Surrogate-model predictions

When TiSb₂(112) on a SrHg(100) substrate is calculated with ML-estimated r2SCAN+rVV10, the work of separation W_sep is 1.8 J/m2.

We ran ML-estimated r2SCAN+rVV10 on Zr₂InN(0001) on a CaGa₄O₇(201̄) substrate (remark: this method failed a lab check: work of separation) and found that its work of separation W_sep is 2.56 J/m2.

We ran ML-estimated r2SCAN+rVV10 on Ir₃Ge₇(110) on a Sr₂NBr(101̄4) substrate (remark: this method failed a lab check: work of separation) and found that its work of separation W_sep is 1.28 J/m2.

When BeO(112̄0) on a RbCl(110) substrate is calculated with ML-estimated r2SCAN+rVV10, the work of separation W_sep is 0.38 J/m2.

We ran ML-estimated r2SCAN+rVV10 on P-62m TaN(11-20) on P4/mmm Ba2Nb5O9(001) and found that its work of separation W_sep is 2.01 J/m2.

We ran ML-estimated r2SCAN+rVV10 on ScRh₃(100) on a Tc(101̄1) substrate and found that its work of separation W_sep is 5.45 J/m2.

When TiRu(110) on a NiSb₂(010) substrate is calculated with ML-estimated r2SCAN+rVV10, the work of separation W_sep is 2.6 J/m2.

When AlGaN₂(100) [wurtzite (11-20)] on a rhombohedral LaAlO₃(101̄4) substrate is calculated with ML-estimated r2SCAN+rVV10, the work of separation W_sep is 2.16 J/m2.

When YbPd(111) on a ZrAl₃(001) substrate is calculated with ML-estimated r2SCAN+rVV10, the work of separation W_sep is 3.41 J/m2.

We ran ML-estimated r2SCAN+rVV10 on Ir₃Ge₇(110) on a V₈N(100) substrate and found that its work of separation W_sep is 4.31 J/m2.

When Cmcm Fe3Al2Si4(021) on P63/mmc Dy(10-10) is calculated with ML-estimated r2SCAN+rVV10, the work of separation W_sep is 3.46 J/m2.

When RuAl(100) on an YCuS₂(100) substrate is calculated with ML-estimated r2SCAN+rVV10 (remark: this method failed a lab check: work of separation), the work of separation W_sep is 2.59 J/m2.

We ran ML-estimated r2SCAN+rVV10 on MoC(101̄0) on a triclinic HfZrO₄(110) [baddeleyite (110)] substrate (remark: this method failed a lab check: work of separation) and found that its work of separation W_sep is 1.41 J/m2.

When I41/amd YSi2(001) on P63/mmc MoSe2(0001) is calculated with ML-estimated r2SCAN+rVV10 (remark: this method failed a lab check: work of separation), the work of separation W_sep is 0.38 J/m2.

When Pd₂Ge(101̄0) on a HoTl(110) substrate is calculated with ML-estimated r2SCAN+rVV10, the work of separation W_sep is 2.81 J/m2.

We ran ML-estimated r2SCAN+rVV10 on Fm-3m InTe(100) on Fd-3m TiW(100) [bcc (100)] and found that its work of separation W_sep is 2.51 J/m2.

We ran ML-estimated r2SCAN+rVV10 on HgIn(101̄4) on a TiB(001) substrate and found that its work of separation W_sep is 2.43 J/m2.

We ran ML-estimated r2SCAN+rVV10 on VB(010) on a Ti₈Se₃(201̄) substrate and found that its work of separation W_sep is 4.71 J/m2.

We ran ML-estimated r2SCAN+rVV10 on LaNi₂(111) on a PtCoO₂(0001) substrate and found that its work of separation W_sep is 4.72 J/m2.

We ran ML-estimated r2SCAN+rVV10 on Pd₃Te₂(110) on a Ga₂Te₅(100) substrate (remark: this method failed a lab check: work of separation) and found that its work of separation W_sep is 0.82 J/m2.

We ran ML-estimated r2SCAN+rVV10 on Cu3Au(111) on Ga-ended Ti2GaC(0001) (211 MAX structure) (remark: this method has passed no lab check, and failed one on pairs that react) and found that its work of separation W_sep is 2.85 J/m2.

When LaSn₃(110) on a NbSi₂(101̄0) substrate is calculated with ML-estimated r2SCAN+rVV10, the work of separation W_sep is 2.45 J/m2.

We ran ML-estimated r2SCAN+rVV10 on NbAs₂(201̄) on a CaHBr(001) substrate (remark: this method failed a lab check: work of separation) and found that its work of separation W_sep is 0.25 J/m2.

When Pm-3m CuAu3(111) on Pm-3m KZnF3(100) is calculated with ML-estimated r2SCAN+rVV10 (remark: this method failed a lab check: work of separation), the work of separation W_sep is 0.73 J/m2.